Surrogate-model predictions

When the hexagonal SrP(10-10)/orthorhombic Sc2Te3(001) interface is calculated with surrogate r2SCAN+rVV10, the ideal work of separation is 0.94 J/m2.

When the hexagonal V2AlC(0001)/α-AlAsO4(01-12) interface is calculated with surrogate r2SCAN+rVV10 (remark: this method failed a lab check: work of separation), the ideal work of separation is 3.58 J/m2.

When R-3m PdCoO2(01-12) on C2/m BiSe2(100) is calculated with surrogate r2SCAN+rVV10 (remark: this method failed a lab check: work of separation), the ideal work of separation is 1.15 J/m2.

We ran surrogate r2SCAN+rVV10 on the Na(110)–SiO2(101) (α-cristobalite structure) interface (remark: this method failed a lab check: a work of adhesion's change between two substrates) and found that its ideal work of separation is 0.35 J/m2.

We ran surrogate r2SCAN+rVV10 on the tetragonal SrCu2O2(100)/orthorhombic Si2N2O(110) interface and found that its ideal work of separation is 2.46 J/m2.

We ran surrogate r2SCAN+rVV10 on Fm-3m ZrC(100) on P4/nmm AcOCl(001) (remark: this method failed a lab check: work of separation) and found that its ideal work of separation is 0.39 J/m2.

When the trigonal TiSe2(0001)/rhombohedral Ti2O3(11-20) interface is calculated with surrogate r2SCAN+rVV10, the ideal work of separation is 0.57 J/m2.

We ran surrogate r2SCAN+rVV10 on the RuAl(110)–MoC(10−11) (tungsten carbide structure) interface (remark: this method has passed no lab check, and failed one on pairs that react) and found that its ideal work of separation is 3.95 J/m2.

When the perovskite CaSnO3(001)/rhombohedral CaSnF6(01-12) interface is calculated with surrogate r2SCAN+rVV10, the ideal work of separation is 1.21 J/m2.

We ran surrogate r2SCAN+rVV10 on the fcc Co(100)/β-Mn-type Mo3Al2C(100) interface and found that its ideal work of separation is 4.52 J/m2.

We ran surrogate r2SCAN+rVV10 on P42/mnm IrO2(100) on R-3c LaAlO3(11-20) (remark: this method failed a lab check: work of separation) and found that its ideal work of separation is 3.15 J/m2.

We ran surrogate r2SCAN+rVV10 on P63/mmc NiSb(10-11) on P-4m2 InGaAs2(100) [zincblende (110)] (remark: this method failed a lab check: work of separation) and found that its ideal work of separation is 1.39 J/m2.

When the cubic LaS(100)/hexagonal Sc5Si3(0001) interface is calculated with surrogate r2SCAN+rVV10, the ideal work of separation is 1.48 J/m2.

We ran surrogate r2SCAN+rVV10 on the monoclinic Ni3Sn4(100)/rhombohedral RbTmS2(0001) interface (remark: this method failed a lab check: work of separation) and found that its ideal work of separation is 0.42 J/m2.

We ran surrogate r2SCAN+rVV10 on P4/mmm PdHg(111) on I41/amd ThCl4(101) (remark: this method failed a lab check: work of separation) and found that its ideal work of separation is 0.45 J/m2.

We ran surrogate r2SCAN+rVV10 on the tetragonal Ca4As2O(101)/cubic LiI(100) interface and found that its ideal work of separation is 0.71 J/m2.